Task: estimate the ML-r²SCAN and r²SCAN+rVV10 result for KTmHgS3 (potassium thulium mercury sulfide) (Cmcm).
Answer: highest polar longitudinal frequency 318 cm-1

Q: What does ML-r²SCAN+rVV10 give for In4Zn4BeSe5S6 (P-1)?
A: The gap slope with pressure is 37 meV/GPa.

Q: What does ML-HSE06, on the structure from r²SCAN+U, of the electrons alone, at long wavelengths give for Be4Fe7AcO16 (beryllium iron actinium oxide) (Pm)?
A: The birefringence is 0.07.

Task: estimate the ML-r²SCAN+U and HSE06 result for NaCoTaO4 (sodium cobalt tantalum oxide) (Pc).
Answer: birefringence 0.05

Task: estimate the ML-HSE06+SOC result for the AlAs1−xSbx (x = 0.375)/Al0.25Ga0.75As0.25Sb0.75 interface (substrate: GaSb(001)).
Answer: predicted second layer's gap 0.7 eV

Task: estimate the ML-r²SCAN+rVV10 result for Cu3Au(111) on NbO(110) (niobium monoxide structure) (remark: this method failed a lab check).
Answer: contact angle 52 degrees

Task: estimate the ML-DFT-r2SCAN result for LaMg2Zn intermetallic (F-43m).
Answer: reflectance (550 nm) 62 %

Task: estimate the ML-DFT-r2SCAN result for BaAl2Ti2O8 (barium aluminum titanium oxide) (P-3) (at 300 K).
Answer: heat capacity weighted anharmonic linewidth percent of frequency 2.3

Q: What does ML-r²SCAN shifted to the HSE06 gap give for In2Cd3Mg2TeO11 (P-1)?
A: The direct absorption at 589 nm is 0 per μm.

Q: What does ML-r²SCAN+rVV10 give for MgAuSb2 (magnesium gold antimonide) (Cmcm)?
A: The unscreened plasma energy of free electrons is 5.3 eV.

Task: estimate the ML-DFT-r2SCAN result for Ag3Zn9Ti3Sc16Zr (Pnnm).
Answer: states at Fermi level 0.7 per eV per atom

Task: estimate the ML-DFT-r2SCAN result for Rb3CaAs8P4 (P63/mmc).
Answer: absorption of a small sphere in water (400 to 700 nm) 4.7 μm²/μm³